At the ML-r2SCAN+rVV10 level, the (010) face of CeNSn2 in Cmcm, #63 shows a work function of 4.5 eV.
At the ML-HSE06 level, AlCaNa4O12P3 in R3c, #161 shows an estimated band gap of 6.5 eV.
According to ML-r2SCAN+rVV10, Bi2Se3 monolayer supported on MoSi2 (110) has a unrelaxed work of separation of 1.2 J/m².
According to ML-r2SCAN, Cu3NiSc4 in P4/mmm, #123 has an estimated band gap of 0.0 eV.
At the ML-r2SCAN level, a-Al2O3 with a W3Lu overlayer (remark: a learned potential made the glass) shows a unrelaxed work of separation of 3.1 J/m².
According to ML-r2SCAN+rVV10, the (11-20) face of AlAsCaTe in R3m, #160 has an ionization potential of 4.6 eV.
At the ML-r2SCAN+rVV10 level, K3LuMn2SBr8 in R-3 shows a hole mass of 5 m_e.
According to an ML model of a dielectric-dependent hybrid+SOC, BiGaO3/LaAlO3 grown on La0.5Y0.5ScO3(001) (remark: this method failed a lab check) has a hole barrier from the first layer into the second of 0.8 eV.
According to ML-HSE06+SOC, GaP/Al0.5625Ga0.4375As0.5625P0.4375 grown on InP(001) (remark: this method failed a lab check) has a hole barrier from the first layer into the second of 0.2 eV.
According to ML-r2SCAN, AlBa2Ce4Cu2S11 in Cc, #9 has a hole mass of 36 m_e.
At the ML-HSE06 with spin-orbit coupling where it matters, over all directions level, BK3S3 in P21/c, #14 shows an electron effective mass of 3 m_e.
According to ML-r2SCAN, the (001) face of HfLu4N5 in I4/m, #87 has a surface energy of 1.4 J/m2.